{"formula": "Pd4Au3In4", "sg": "Cmcm", "xc": "ML-r²SCAN", "atomic volume [Å^3/atom]": 17.9}
{"formula": "ScTa3Fe2", "sg": "P4/mmm", "xc": "ML-r²SCAN", "atomic volume [Å^3/atom]": 16.3}
{"formula": "AgAu2Ga2", "sg": "Cmm2", "xc": "ML-r²SCAN", "atomic volume [Å^3/atom]": 17.9}
{"formula": "CsY(SO4)2", "sg": "P-3", "xc": "ML-r²SCAN", "atomic volume [Å^3/atom]": 17.7}
{"formula": "LuCo2Ge2", "sg": "I4/mmm", "xc": "ML-r²SCAN", "atomic volume [Å^3/atom]": 15.3}
{"formula": "Ca2LaMoO6", "sg": "P-1", "xc": "ML-r²SCAN+U+rVV10", "atomic volume [Å^3/atom]": 13.6}
{"formula": "Cs2HfS3", "sg": "Pnma", "xc": "ML-r²SCAN", "atomic volume [Å^3/atom]": 34.7}
{"formula": "Mg3Bi2Ge3O12", "sg": "Ia-3d", "xc": "ML-r²SCAN", "atomic volume [Å^3/atom]": 12.3}